Machine-learning estimates, not calculations

surrogate r²SCAN+rVV10 predicts that Cmcm Y3Ge4(001) on Fm-3m Na2Te(110) (remark: this method failed a lab check: work of separation) has an interfacial work of separation of 0.87 J m⁻².
surrogate r²SCAN+rVV10 gives trigonal ZrS2(0001) covered by rock-salt ThGe(100) (remark: this method failed a lab check: work of separation) an interfacial work of separation of 0.93 J m⁻².
surrogate r²SCAN+rVV10 predicts that cubic VH2(111) covered by cubic HfRu(111) has an interfacial work of separation of 3.34 J m⁻².
surrogate r²SCAN+rVV10 gives tetragonal BAsO4(100) covered by tetragonal Ti5Se4(110) (remark: this method failed a lab check: work of separation) an interfacial work of separation of 0.66 J m⁻².
surrogate r²SCAN+rVV10 predicts that I4/mcm Ta2Ni(101) on P63/mmc Tl(0001) has an interfacial work of separation of 2.32 J m⁻².
surrogate r²SCAN+rVV10 predicts that Fm-3m YSe(100) on Fm-3m KF(100) (remark: this method failed a lab check: work of separation) has an interfacial work of separation of 0.42 J m⁻².
surrogate r²SCAN+rVV10 predicts that trigonal BaZnO2(0001) covered by rhombohedral Ba3Nb2O8(0001) has an interfacial work of separation of 1.18 J m⁻².
surrogate r²SCAN+rVV10 gives monoclinic Te2O5(001) covered by hexagonal Ta2GaC(0001) (remark: this method failed a lab check: work of separation) an interfacial work of separation of 3.56 J m⁻².